Estimated by a model fitted to DFT

{"formula": "monoclinic HfO2", "case": "1NN complex of the O interstitial with one Cu atom in an interstitial position", "xc": "ML-predicted HSE06", "remark": "shallow levels aren't counted", "+3/+2 level relative to the VBM [eV]": 0.64}
{"formula": "α-Al2O3", "case": "lutetium atom occupying an aluminum site paired with a vacant aluminum site", "xc": "surrogate HSE06", "remark": "shallow levels aren't counted", "thermodynamic +2/+1 level above the valence band [eV]": 0.66}
{"formula": "hexagonal GaN", "case": "Se on N's site next to a vacancy of N", "xc": "ML-predicted HSE06", "stabilization energy of the pair in Se_N(+1) + v_N(+1) → Se_N–v_N(+2) [eV]": -0.11}
{"formula": "ZnO", "sg": "P63mc", "case": "Se migration by the vacancy mechanism, wurtzite, on O's site, paired with a vacancy of O, charge 0", "xc": "ML-estimated HSE06", "migration barrier [eV]": 2.93}